These calculated values have been blurred a little, so none is exact.

Using approximate DFT-HSE06, we find that the binding energy E_b for E_F at the CBM (energy released on pairing) for Ga on Sn's site next to a vacancy of O in α-SnO (P4/nmm) is about -0.20 eV.
Going by approximate DFT-HSE06, the binding energy E_b for neutral defects (energy released on pairing) for C on S's site next to C on S's site in 2H-WS2 (P63/mmc) should be 0.92 eV.
In the approximate PBE0 description of an Y_Hf-P_Si pair in hafnon (HfSiO4) (remark: some electrons of P_Si–Y_Hf(-4) may be the host's own; P_Si–Y_Hf(-4) may not be converged; some electrons of P_Si(-3) may be the host's own), the binding energy E_b for P_Si³⁻ + Y_Hf⁻ -> (P_Si–Y_Hf)⁴⁻ (energy released on pairing) is -0.41 eV.
Within the approximate DFT-HSE06 approximation, the CBO (Ge − Si0.25Ge0.75) for the interface of Ge on Si0.25Ge0.75(001) (remark: the alloy is an ordered stand-in) takes the value 0.0 eV.
Using approximate r2SCAN+rVV10 with HSE06 band edges, we find that the CBO (film − the substrate) for ZrSe3(001) [P21/m] covered by BaCO3(101) [Pnma] is 4.87 eV.
For the CBO (top layer − the bottom layer) for a PtSe2/InSe van der Waals heterostructure, the approximate r2SCAN+rVV10 with HSE06 band edges value is 0.2 eV.
With exchange and correlation described by approximate r2SCAN with HSE06 band edges, the electron barrier height for CaSi on Si(001), with interfacial Se (remark: this method failed its lab check) is 0.43 eV.
Approximate DFT-HSE06 | substitutional Te on Ge or Si sites at the Si0.5Ge0.5/Si(111) interface (areal density 1.95 × 10¹⁴ cm⁻²) (remark: the alloy is an ordered stand-in) | impurity segregation energy (interface minus bulk Si0.5Ge0.5) | -0.08 eV
Evaluating the metastable trap level E_t − E_v (3−/2−) for Ca on Zr's site next to Ga on Zr's site in monoclinic ZrO2 (P21/c) with approximate DFT-HSE06 gives 1.25 eV.
System: Mg on Hf's site next to S on O's site in monoclinic HfO2 (P21/c); functional: approximate DFT-HSE06; binding energy E_b for neutral defects (energy released on pairing): about 3.3 eV.
Checked the approximate DFT-HSE06 energy at the top of the highest solute-atom jump for migration of the Al_Zn–Vac_Zn pair in ZnTe (F-43m, zinc-blende, charge state -1) and got about 2.0 eV.
For reference, the approximate DFT-HSE06 energy on the Si site in the first atomic layer of Si0.75Ge0.25 relative to the main interface site for substitutional Tl on Ge or Si sites at the Si0.75Ge0.25/Si(001) interface (areal density 1.69 × 10¹⁴ cm⁻²) (remark: the alloy is an ordered stand-in) is about 0.1 eV.
For a MoTeS/MoSe2 van der Waals heterostructure (remark: this method failed a lab check: barrier for holes), the approximate r2SCAN+rVV10 with HSE06 band edges VBO (bottom layer − the top layer) is about 0.8 eV.
With approximate DFT-r2SCAN, the impurity segregation energy (interface minus bulk GaN) for an interstitial hydrogen atom at the interface of In0.25Ga0.75N grown on (0001)-oriented GaN (areal density 0.95 × 10¹⁴ cm⁻²) is -0.58 eV.
For a Vac_Ca-O_F pair in α-CaF2 (remark: O_F–v_Ca(-3) may not be converged; O_F–v_Ca can rearrange into a lower defect), the trap depth E_c − E_t (3−/2−) at the approximate DFT-HSE06 level of theory is about 3.16 eV.
